formula & space group & functional & plasma frequency [eV] \\
\hline
Mn$_2$GaAl & P4/mmm & ML-DFT-r2SCAN & 3.96 \\
Ca$_3$Ag$_3$SbP$_2$ & I4/mmm & ML-DFT-r2SCAN & 1.40 \\
ScNbSiC & P$\bar{6}$m2 & ML-DFT-r2SCAN & 3.97 \\
Y$_2$V$_4$Si$_5$PRh$_3$ & I4/mmm & ML-DFT-r2SCAN & 2.18 \\